| Formula | Space group | Method | Formation energy from the elements [eV per atom] |
|---|---|---|---|
| LiIrZnH6 | Cm | ML-DFT (r2SCAN) | -0.26 |
| Cs2TeF6 | Fm-3m | ML-r2SCAN+rVV10 | -2.63 |